Crystal; Symmetry; Case; Functional; Remark; Result
La2RhAu3Zn4; P-4m2; -; ML-r2SCAN; -; shear modulus 18.7 GPa
a-Al-Si-O-N (cation ratio Al:Si = 68:32, N/(N+O) = 0.24); -; -; ML-r2SCAN; a learned potential made the glass; formation energy -2.54 eV/atom
amorphous Ge24Ga10As7S59; -; -; ML-HSE06; a learned potential made the glass; estimated gap without tail states 2.63 eV
amorphous Hf42Si38Al13Ho7 oxide; -; -; ML-r²SCAN+rVV10; a learned potential made the glass; Young's modulus 105 GPa
ZnGa2O4 (001)–Pb (111) interface; -; -; ML-r²SCAN+rVV10; this method failed a lab check; work of separation 0.63 J/m²
(100) MgSrSb surface; F-43m; -; ML-PBEsol; -; work function 2.89 eV
Ba2MgAg6Ga; R-3m; -; ML-r2SCAN; -; estimated band gap 0.00 eV
a-Zr–In–Se–S (23 at.% Zr, 18 at.% In, 35 at.% Se and 24 at.% S); -; -; ML-r2SCAN; a learned potential made the glass; static dielectric constant 24.3
Ru dissolved in Al at 900 K; -; -; ML-r2SCAN; -; free energy of segregation to grain boundaries -0.47 eV
AgSn12Sb36Rh16Au3; P4mm; -; ML-r2SCAN; -; shear modulus 45.1 GPa
Sn (101)/single-layer SnSe junction; -; -; ML-r²SCAN+rVV10 with HSE06 band edges; this method failed a lab check; electron barrier 0.74 eV
KHF2; I4/mcm; Sr replacing K (Sr_{K}); ML-HSE06; further charges may be stable; transition level above valence band (+1/0) 8.48 eV
WMn2CoPt4; Pm; -; ML-r2SCAN; -; plasma frequency 2.89 eV
Ba4MgCoSn11H2O18; Pm; -; ML-r²SCANh; -; estimated band gap 2.31 eV
CdNi3O7; R-3; -; ML-r2SCAN; -; estimated band gap 1.20 eV
crystalline Hf3VN4 on amorphous HfO2 with 2 O/nm² between them; -; -; ML-r2SCAN; a learned potential made the glass; unrelaxed work of separation 4.37 J/m²
NaSr2AcS4; Pmmm; -; ML-r2SCAN; -; mean lattice thermal conductivity with one isotope of each element at 300 K by the Boltzmann equation in r2SCAN 3.7 W/(m K)
Mn; P4132; dilute Ge solute; ML-r2SCAN; -; heat of solution from its element -0.59 eV
Ba2Y2Si4O13; C2/c; -; ML-HSE06; -; electronic permittivity 2.90
Sr7Pu4Ge3BN5; R-3m; -; ML-PBEsol + spin-orbit coupling; -; resistivity at 300 K 163 μΩ cm
Fm-3m Cu(110) on P63/mmc InSe(0001); -; -; ML-r²SCAN+rVV10; this method failed a lab check; work of separation 0.84 J/m²
single-layer WS2 channel with an amorphous Al0.8Mg0.2O1.4 dielectric; -; -; ML-r²SCAN with hybrid band edges; "a learned potential made the glass; this method failed a lab check"; electron barrier 2.14 eV
ZnF2 (100)–Ir (001) interface; -; -; ML-r²SCAN+rVV10 with HSE06 band edges; -; electron barrier 2.39 eV
ScSn2/SiGe (110) stack; -; -; ML-r²SCAN with HSE06 band edges; this method failed a lab check; electron barrier 0.57 eV
(001) Mg29Hf6BiP4 surface; P2/m; -; ML-RPBE; -; adsorption energy of OH by RPBE -1.37 eV
InAs/In0.25Al0.75As0.75Sb0.25 on GaSb(110); -; -; ML-HSE06 + spin-orbit coupling; this method failed a lab check; hole barrier from the first layer into the second -0.04 eV
Ca7Cd7NiPd10O29; P63; -; ML-r2SCAN; -; estimated band gap 0.52 eV
TaN-terminated Ta2N (11−21)–Ca (001) interface; -; -; ML-r²SCAN+rVV10; this method failed a lab check; work of separation 1.85 J/m²
TiCO4; P4/mcc; -; ML-PBEsol; -; estimated band gap 1.67 eV
(10-11) HfRu8Si7 surface; R-3m; -; ML-r2SCAN; -; work function 4.75 eV
RhTe2/single-layer ZrNCl junction; -; -; ML-r²SCAN+rVV10 with HSE06 band edges; this method failed a lab check; electron barrier 0.50 eV
CsLiGd2O4; Cmcm; -; ML-r2SCAN; -; estimated band gap 3.71 eV